tetragonal Ba1 Ca2 Mg1 in I4/mmm
functional: ML-DFT-r2SCAN
bulk modulus B: 15.9 GPa

orthorhombic Al2 C4 S3 Y9 in Cmcm
functional: ML-DFT-r2SCAN
bulk modulus B: 93 GPa

cubic C4 O8 W3 in I4̄3m
functional: ML-DFT-r2SCAN
bulk modulus B: 64 GPa

tetragonal Cu2 Nb1 Ti2 in P4/mbm
functional: ML-r2SCAN+rVV10
bulk modulus B: 152 GPa